# Surrogate-model predictions for real and hypothetical materials

Task: estimate the ML-DFT (r2SCAN) result for intermetallic CaRhHf (Pnma).
Answer: cohesive energy 5.20 eV/atom

Task: estimate the ML-r²SCAN+rVV10 result for K3InF6 (P42/mcm).
Answer: cohesive energy 4.05 eV/atom

Task: estimate the ML-r²SCAN+rVV10 result for Sn8Sb3 (R-3m).
Answer: cohesive energy 3.23 eV/atom

Q: What does ML-DFT (r2SCAN) give for LaYMgPd4AuSe4 (C2/m)?
A: The cohesive energy is 4.39 eV/atom.

Q: What does ML-DFT (r2SCAN) give for intermetallic VWCu$_2$ (F-43m)?
A: The cohesive energy is 4.92 eV/atom.

Task: estimate the ML-DFT (r2SCAN) result for Ca$_2$Sn$_6$BC (Fm-3m).
Answer: cohesive energy 3.81 eV/atom

Task: estimate the ML-DFT (r2SCAN) result for Ba$_4$Ti$_3$SnIrO$_{15}$ (P3$_1$21).
Answer: cohesive energy 5.94 eV/atom

Task: estimate the ML-r²SCAN+rVV10 result for ordered BeCdTe$_{1.5}$S$_{0.5}$ (C2).
Answer: cohesive energy 3.22 eV/atom

Q: What does ML-DFT (r2SCAN) give for Ag$_7$Sb$_9$Pb$_2$O$_{28}$ (R3m)?
A: The cohesive energy is 4.01 eV/atom.

Task: estimate the ML-DFT (r2SCAN) result for Hf$_6$Mn$_6$In$_3$Ir$_6$Os$_4$ (R-3m).
Answer: cohesive energy 6.19 eV/atom

Task: estimate the ML-r²SCAN+rVV10 result for Rb$_2$HgNiCl$_6$ (rubidium mercury nickel chloride) (I4/mmm).
Answer: cohesive energy 2.99 eV/atom

Task: estimate the ML-DFT (r2SCAN) result for CuSiTeO$_6$ (C2/c).
Answer: cohesive energy 4.64 eV/atom

Q: What does ML-r²SCAN+rVV10 give for K2AgCdAs2 (Ibam)?
A: The cohesive energy is 2.50 eV/atom.

Task: estimate the ML-DFT (r2SCAN) result for RhCoSi2 (P21).
Answer: cohesive energy 5.48 eV/atom

Task: estimate the ML-r²SCAN+rVV10 result for ordered ZnSnAs$_{1.5}$P$_{0.5}$ (C2).
Answer: cohesive energy 3.11 eV/atom

Task: estimate the ML-DFT (r2SCAN) result for Pb2VBO6 (P-1).
Answer: cohesive energy 5.47 eV/atom